trigonal TaVCSe2(0001) surface (No. 156) by ML-r²SCAN => adsorption energy of Cl by r2SCAN 1.01 eV